Calculated results with some random noise added

monoclinic HfO2 (P21/c), one N atom in place of a host O atom immediately neighbouring Lu occupying one Hf site by approximate HSE06 (remark: the host may rearrange around Lu_Hf–N_O(+2); the host may rearrange around Lu_Hf–N_O(+1)) → +2/+1 charge-state transition energy above the VBM 1.27 eV